Estimated by a model fitted to DFT

wurtzite GaN, Cl_i defect and Fe occupying one Ga site on neighbouring sites / ML-predicted HSE06 / binding energy (positive if they attract) (between neutral defects) 1.02 eV
theta-Al2O3, nearest-neighbour configuration of the Cu_Al substitutional defect and a single Mn interstitial / ML-HSE06 / defect-pair binding energy for Cu_Al(-1) + Mn_i(+1) → Cu_Al–Mn_i(0) 2.56 eV
In0.5Ga0.5As, with In and Ga in alternate (001) planes (the real alloy is mostly random), one Cd atom in place of a host Ga atom and Ge at a site normally held by Ga side by side / ML-HSE06 / binding energy (positive if they attract) (between neutral defects) 0.9 eV
monoclinic ZrO2, complex of Mg at a Zr site and an O atom at an interstitial site / ML-HSE06 / E_B (neutral) 1.25 eV
bixbyite In2O3 (Ia-3), single F atom replacing O in the first coordination shell of an interstitial N atom / estimated HSE06 / binding energy (positive if they attract) (F_O(+1) + N_i(+1) → F_O–N_i(+2)) -0.27 eV
c-Si, Au_Si-Cl_i pair / ML-HSE06 / neutral binding energy 1.64 eV
alpha-quartz SiO2 (P3221), single Y atom replacing Si in the first coordination shell of the Al_Si substitutional defect / estimated HSE06 / fixed-charge binding energy (q = 0) 1.17 eV
2H-MoS2 (P63/mmc), Re_Mo-Na_i complex / estimated HSE06 / complex binding energy for total charge 0 -0.04 eV
zinc-blende GaAs (F-43m), Cd on Ga's site next to a vacancy of Ga / surrogate HSE06 / charge-conserving binding energy for Cd_Ga(-1) + v_Ga(-2) → Cd_Ga–v_Ga(-3) -0.26 eV
cubic carbon (No. 227), complex formed by a Be substitutional and vanadium at an interstitial site / ML-HSE / binding energy (positive if they attract) (between neutral defects) 7.45 eV
α-SnO (P4/nmm), Mg_Sn substitutional defect directly beside substitutional P on the O site / estimated HSE06 / binding energy (attraction positive) for Mg_Sn(0) + P_O(-1) → Mg_Sn–P_O(-1) 0.2 eV
bulk 2H-WSe2, first-neighbour pair formed by the Sb-on-W substitution and Mg on the W sublattice / ML-estimated HSE06 / binding energy at E_F = mid-gap -0.1 eV
wurtzite BeO, Ge on Be's site next to Mg on Be's site / ML-predicted HSE06 / binding energy (positive if they attract) (between neutral defects) 0.32 eV
rutile GeO2, nearest-neighbour configuration of the Mg-on-Ge substitution and an interstitial Cu atom / estimated HSE06 / fixed-charge binding energy (q = -1) 1.36 eV
crystalline InGaZnO4, with Ga and Zn ordered in rows, Na on the In sublattice and N substituting for O side by side / ML-HSE06 / charge-conserving binding energy for N_O(0) + Na_In(-2) → N_O–Na_In(-2) -0.1 eV
4H-SiC (P63mc), O on Si's site next to interstitial Li / surrogate HSE06 / binding energy in the neutral charge state 2.54 eV
c-BN, Na interstitial beside Sn on the B site / surrogate HSE06 / binding energy, neutral complex from neutral partners 2.32 eV
wurtzite ZnO (P63mc), nearest-neighbour pair of Te at a site normally held by O and the Zr-on-Zn substitution / surrogate HSE06 / binding energy of the complex formed via Te_O(0) + Zr_Zn(+2) → Te_O–Zr_Zn(+2) 0.02 eV
polar orthorhombic HfO2, F substituting for O next to an extra Cu atom between lattice sites / ML-estimated HSE06 / equilibrium binding energy at the conduction band's bottom 1.22 eV
zinc-blende GaSb (F-43m), 1NN complex of F at a site normally held by Sb with substitutional Zn on the Ga site / ML-estimated HSE06 / fixed-charge binding energy for F_Sb(0) + Zn_Ga(-1) → F_Sb–Zn_Ga(-1) 0.41 eV
β-Ga2O3, substitutional Te on the O site paired with substitutional I on the O site at nearest-neighbour distance / estimated HSE06 / binding energy (positive if they attract) (Fermi level at the host's own trapped hole's level) -1.32 eV
β-Si3N4 (P63/m), nitrogen vacancy paired with an extra, interstitial oxygen atom / ML-estimated HSE06 / binding energy (positive if they attract) (v_N(+1) + O_i(+1) → v_N–O_i(+2)) 3.03 eV
HfZrO4 (Pc), complex of silicon on the hafnium site and an oxygen atom at an interstitial site, an ordered alloy / estimated HSE06 / charge-conserving binding energy for Si_Hf(+1) + O_i(0) → Si_Hf–O_i(+1) 1.04 eV
hafnon, HfSiO4, Sr on Si's site next to a vacancy of Si / ML-estimated HSE06 / binding energy with the Fermi level at the conduction band's bottom -1.44 eV